Machine-learning estimates, not calculations

1. P4/mmm TiAlN2(001) [rock salt (100)] on F-43m YPtSb(100): ML-predicted r2SCAN+rVV10 (remark: this method failed a lab check: work of separation) ideal work of separation 1.8 J m⁻²
2. film of tetragonal MgSiAs<sub>2</sub> (001) on orthorhombic SiSe<sub>2</sub> (110): ML-predicted r2SCAN+rVV10 ideal work of separation 0.3 J m⁻²
3. film of orthorhombic BaSiO<sub>3</sub> (001) on tetragonal CuBS<sub>2</sub> (101): ML-predicted r2SCAN+rVV10 ideal work of separation 0.9 J m⁻²
4. Pbcn W2C(101) on P21/m MoTe2(001): ML-predicted r2SCAN+rVV10 ideal work of separation 2 J m⁻²
5. film of hexagonal Y<sub>5</sub>Ge<sub>3</sub> (10-10) on monoclinic NbSe<sub>3</sub> (001): ML-predicted r2SCAN+rVV10 ideal work of separation 2.4 J m⁻²
6. film of orthorhombic ScGe<sub>2</sub> (010) on tetragonal Pt<sub>2</sub>Si (112): ML-predicted r2SCAN+rVV10 ideal work of separation 2.7 J m⁻²
7. film of cubic LiZn (111) on rhombohedral PtCoO<sub>2</sub> (0001): ML-predicted r2SCAN+rVV10 ideal work of separation 4.2 J m⁻²
8. film of trigonal CaCd<sub>2</sub>As<sub>2</sub> (0001) on rhombohedral CaPdF<sub>6</sub> (11-20): ML-predicted r2SCAN+rVV10 ideal work of separation 1.4 J m⁻²
9. film of tetragonal FeNi (101) on cubic Fe (110): ML-predicted r2SCAN+rVV10 ideal work of separation 4.9 J m⁻²
10. film of monoclinic Ga<sub>2</sub>O<sub>3</sub> (100) on orthorhombic FeSe<sub>2</sub> (001): ML-predicted r2SCAN+rVV10 ideal work of separation 0.5 J m⁻²
11. film of rhombohedral ZnSnF<sub>6</sub> (01-12) on monoclinic AlGa<sub>3</sub>N<sub>4</sub> (010) [wurtzite (11-20)]: ML-predicted r2SCAN+rVV10 ideal work of separation 1.8 J m⁻²
12. film of tetragonal CuAl<sub>2</sub> (101) on hexagonal Ti (10-10): ML-predicted r2SCAN+rVV10 ideal work of separation 3.7 J m⁻²
13. film of cubic Co<sub>2</sub>FeSi (110) on cubic TbMg (110): ML-predicted r2SCAN+rVV10 ideal work of separation 2.9 J m⁻²
14. Cmcm ZrGe2(010) on Fm-3m Rh(110): ML-predicted r2SCAN+rVV10 ideal work of separation 4.8 J m⁻²
15. film of hexagonal Tm (0001) on trigonal CaZn<sub>2</sub>As<sub>2</sub> (0001): ML-predicted r2SCAN+rVV10 (remark: this method failed a lab check: work of separation) ideal work of separation 2.3 J m⁻²
16. Cmc21 HfGeTe4(010) on Fm-3m Li2S(110): ML-predicted r2SCAN+rVV10 ideal work of separation 0.3 J m⁻²
17. film of cubic PdGa (100) on rhombohedral LaAlO<sub>3</sub> (01-12): ML-predicted r2SCAN+rVV10 (remark: this method failed a lab check: work of separation) ideal work of separation 1 J m⁻²
18. film of tetragonal In (001) on hexagonal Ti (10-10): ML-predicted r2SCAN+rVV10 ideal work of separation 3 J m⁻²
19. Pm-3m TiIr3(100) on P-4m2 AlInAs2(001) [zincblende (100)]: ML-predicted r2SCAN+rVV10 (remark: this method failed a lab check: work of separation) ideal work of separation 2.6 J m⁻²
20. P63/mmc Co(10-11) on C2/m Hf2Te(001): ML-predicted r2SCAN+rVV10 ideal work of separation 2.2 J m⁻²
21. film of orthorhombic LaRh (010) on cubic InP (100): ML-predicted r2SCAN+rVV10 (remark: this method failed a lab check: work of separation) ideal work of separation 2.8 J m⁻²
22. P63/mmc PdTe(0001) on I4/mcm Zr2Si(211): ML-predicted r2SCAN+rVV10 ideal work of separation 3 J m⁻²
23. film of tetragonal TaRu (101) on cubic Rb<sub>2</sub>S (110): ML-predicted r2SCAN+rVV10 (remark: this method failed a lab check: work of separation) ideal work of separation 1.2 J m⁻²
24. film of cubic Cu (100) on orthorhombic YGe (010): ML-predicted r2SCAN+rVV10 ideal work of separation 2.6 J m⁻²